| compound | space group | case | theory | remark | result |
|---|---|---|---|---|---|
| antimony oxysulfide | No. 2 | Sb-site vanadium, in the growth regime where the defect forms most readily | ML-r²SCAN+rVV10 with HSE06 band edges | further charges may be stable | formation energy for EF in the middle of the band gap 1.9 eV |
| Cs3Ge2I4Br3 | No. 71 | - | ML-r²SCAN+rVV10 | - | electron band mass 0.21 m_0 |
| SnTi3O8 (011) | No. 13 | - | ML-r²SCAN | - | ionization potential (IP) 8.0 eV |
| W2ReOs2C | P-6m2 | - | ML-r²SCAN | - | E_f 0.0 eV/atom |
| ScNp2Te2 | I4/mmm | (001) surface | ML-r²SCAN+rVV10 | - | work function Φ 3.3 eV |
| Ce2NbNi4B3 | No. 7 | - | ML-r²SCAN | - | shear modulus G 62 GPa |
| Sr5Al2Sb6 | No. 55 | - | ML-r²SCAN+rVV10 | - | E_f -1.0 eV/atom |
| MgCdOTe | No. 156 | - | ML-HSE06 | - | ε∞ 5.7 |